Estimates for ideal, clean interfaces

Compound; Method; Remark; W_sep [J/m2]
P42/mnm MoO2(101) on P-6m2 LiPd(10-10); ML-predicted r2SCAN+rVV10; -; 2.3
cubic MgAu(110) covered by α-MoGe2(001); ML-predicted r2SCAN+rVV10; -; 2.2
Co(0001) bonded to B-terminated VB2(0001); ML-predicted r2SCAN+rVV10; this method has passed no lab check, and failed one on pairs that react; 4.9
tetragonal BaWO4(112) covered by cubic CsPbF3(100); ML-predicted r2SCAN+rVV10; -; 0.5
Pm-3m CuAu3(111) on C2/m TaTe2(20-1); ML-predicted r2SCAN+rVV10; -; 0.8
cubic SrSe(100) covered by anti-ThCr2Si2-type Gd2BiO2(001); ML-predicted r2SCAN+rVV10; this method failed a lab check: work of separation; 0.9
monoclinic Nb2Se(001) covered by L12 NbIr3(100); ML-predicted r2SCAN+rVV10; -; 2.8
tetragonal LaOF(100) covered by trigonal CaMg2Sb2(0001); ML-predicted r2SCAN+rVV10; -; 1.2
rhombohedral RbSmS2(10-14) covered by β′-NbRu(101); ML-predicted r2SCAN+rVV10; this method failed a lab check: work of separation; 1.7
P63/mmc TiSe(10-10) on Fm-3m K2S(111); ML-predicted r2SCAN+rVV10; this method failed a lab check: work of separation; 0.2
hexagonal ZnO(10-10) covered by cubic RuAl(100); ML-predicted r2SCAN+rVV10; this method failed a lab check: work of separation; 2.3
GaSe(0001) (P6_3/mmc) covered by cubic BaMoO3(111); ML-predicted r2SCAN+rVV10; this method failed a lab check: work of separation; 0.8
Fm-3m HfB12(111) on R-3m LiPb(01-12); ML-predicted r2SCAN+rVV10; -; 1.8
hexagonal CaAgAs(10-10) covered by ZrSi2-type HfGe2(021); ML-predicted r2SCAN+rVV10; this method failed a lab check: work of separation; 1.6
Nb(110) bonded to LiTaO3(11−20); ML-predicted r2SCAN+rVV10; this method failed a lab check: a work of adhesion's change between two substrates; 2.3
hexagonal Ta5N6(0001) covered by ZrSi2-type HfGe2(010); ML-predicted r2SCAN+rVV10; -; 2.9
tetragonal TaAs(103) covered by cubic MgAu(110); ML-predicted r2SCAN+rVV10; -; 1.5
CsCl-type ThTe(110) covered by orthorhombic Ru2Si(001); ML-predicted r2SCAN+rVV10; -; 3.5
tetragonal SnO2(100) covered by orthorhombic HfSi(001); ML-predicted r2SCAN+rVV10; this method failed a lab check: work of separation; 2.4
K(110) on YAlO3(010) (orthorhombic perovskite structure); ML-predicted r2SCAN+rVV10; this method failed a lab check: a work of adhesion's change between two substrates; 1.5
cubic LaZn(110) covered by orthorhombic Nb2B3(010); ML-predicted r2SCAN+rVV10; -; 3.1
C2/m Nb6C5(11-1) on P21/m V2O5(001); ML-predicted r2SCAN+rVV10; this method failed a lab check: work of separation; 3
Au(111) on Y-ended YB2(11−21) (aluminium diboride structure); ML-predicted r2SCAN+rVV10; this method has passed no lab check, and failed one on pairs that react; 2.6
Pm-3m YZn(110) on C2/c BiVO4(010); ML-predicted r2SCAN+rVV10; this method failed a lab check: work of separation; 2.3
tetragonal HfH2(101) covered by orthorhombic PtSi(101); ML-predicted r2SCAN+rVV10; -; 2.7
cubic ZnS(110) covered by cubic LuMg(110); ML-predicted r2SCAN+rVV10; this method failed a lab check: work of separation; 2.1
R-3m Bi4Se3(0001) on Pm-3m HoHg(111); ML-predicted r2SCAN+rVV10; -; 2.5
Pm-3n V3Si(110) on Fm-3m LaSb(100); ML-predicted r2SCAN+rVV10; -; 2.3
P63mc MoN(10-10) on I-4 Zr3Te(110); ML-predicted r2SCAN+rVV10; -; 4.5
orthorhombic KO(110) covered by C15 ScNi2(100); ML-predicted r2SCAN+rVV10; this method failed a lab check: work of separation; 1.5
orthorhombic SrCaGe(101) covered by MoSi2-type TaNi2(112); ML-predicted r2SCAN+rVV10; this method failed a lab check: work of separation; 2.2
cubic ScPtSb(110) covered by tetragonal Ca4As2O(001); ML-predicted r2SCAN+rVV10; -; 1